1. As$_{2}$La$_{4}$Se$_{2}$Te [C2/m]: ML-r²SCAN+rVV10 mean electron mass 0.42 m_e
2. AlBaNiO$_{4}$ [Pnma]: ML-r2SCAN mean electron mass 2.64 m_e
3. Br$_{2}$ILiSr [P2$_{1}$/m]: ML-r²SCAN+rVV10 mean electron mass 0.53 m_e
4. AsCeInN [R-3m]: ML-r²SCAN+rVV10 mean electron mass 4.6 m_e
5. K5AgPt2Se2O7 [P3]: ML-r²SCAN+rVV10 mean electron mass 1.42 m_e
6. BiGaPt$_{2}$Ta$_{2}$ [I-42d]: ML-r2SCAN mean electron mass 0.39 m_e
7. Br$_{5}$Fr$_{4}$Tl [I4/m]: ML-r²SCAN+rVV10 mean electron mass 0.66 m_e
8. Ba$_{2}$PtSe [P4/mmm]: ML-r²SCAN+rVV10 mean electron mass 0.33 m_e
9. AcCs$_{3}$F$_{6}$ [P2$_{1}$/c]: ML-r2SCAN mean electron mass 0.49 m_e
10. Ba$_{5}$Br$_{5}$RbTe$_{3}$ [P4/mmm]: ML-r²SCAN+rVV10 mean electron mass 0.52 m_e
11. MgGePO [Pmc21]: ML-r2SCAN mean electron mass 0.41 m_e
12. Cl$_{6}$LiRbZr [P-31c]: ML-r²SCAN+rVV10 mean electron mass 15.0 m_e